Surrogate-model predictions

[surrogate r2SCAN+rVV10] hexagonal BN(0001)/CaCd2Sb2(10-11): work of separation = 0.27 J m⁻²
[surrogate r2SCAN+rVV10] Pm-3m HfRu(100) on Fm-3m Ir(111): work of separation = 5.9 J m⁻²
[surrogate r2SCAN+rVV10] Sb2TeSe2(0001)/Cr2O3(0001): work of separation = 0.48 J m⁻²
[surrogate r2SCAN+rVV10] Mg(0001)/BaMg2Sb2(0001) (remark: this method failed a lab check: work of separation): work of separation = 0.71 J m⁻²